Machine-learning estimates, not calculations

ML-r2SCAN+rVV10 run on P4/mmm TiAl(110) on P-6m2 WC(10-10) finished: ideal work of separation = 5.1 J m-2
ML-r2SCAN+rVV10 run on indium arsenide (110)/potassium oxide (110) finished: ideal work of separation = 1.22 J m-2
ML-r2SCAN+rVV10 run on Ba₃SnO(100)/PdHg(111) finished: ideal work of separation = 2.12 J m-2
ML-r2SCAN+rVV10 run on RbSmS₂(0001)/Ba₂ZrO₄(001) finished: ideal work of separation = 0.23 J m-2
ML-r2SCAN+rVV10 run on Nb₅Ge₃(101)/boron subphosphide (01-12) (remark: this method failed a lab check: work of separation) finished: ideal work of separation = 3.66 J m-2
ML-r2SCAN+rVV10 run on I4/mmm MoSi2(001) on I4/mmm TiGa3(001) finished: ideal work of separation = 3.15 J m-2
ML-r2SCAN+rVV10 run on CZTS(001)/beryllium telluride (100) finished: ideal work of separation = 1.84 J m-2
ML-r2SCAN+rVV10 run on pentamolybdenum trisilicide (101)–cobalt aluminide (110) interface (remark: this method has passed no lab check, and failed one on pairs that react) finished: ideal work of separation = 3.99 J m-2
ML-r2SCAN+rVV10 run on lithium cobalt oxide (10-14)/strontium oxide (100) finished: ideal work of separation = 0.87 J m-2
ML-r2SCAN+rVV10 run on copper aluminum disulfide (101)/calcium oxide (100) finished: ideal work of separation = 0.79 J m-2
ML-r2SCAN+rVV10 run on rhodium(III) oxide (100)/cubic zinc sulfide (110) finished: ideal work of separation = 1.01 J m-2
ML-r2SCAN+rVV10 run on sodium chloride (110)–ruthenium(0001) interface (remark: this method failed a lab check: a work of adhesion's change between two substrates) finished: ideal work of separation = 0.66 J m-2
ML-r2SCAN+rVV10 run on nickel monosilicide (001)/rubidium calcium fluoride (100) (remark: this method failed a lab check: work of separation) finished: ideal work of separation = 0.76 J m-2
ML-r2SCAN+rVV10 run on calcium carbonate (10−14)–lithium(110) interface (remark: this method failed a lab check: a work of adhesion's change between two substrates) finished: ideal work of separation = 0.73 J m-2
ML-r2SCAN+rVV10 run on potassium trisulfide (110)/cuprous chromite (1-102) finished: ideal work of separation = 0.66 J m-2
ML-r2SCAN+rVV10 run on calcium carbonate (0001)/Al₅C₃N(0001) finished: ideal work of separation = 0.72 J m-2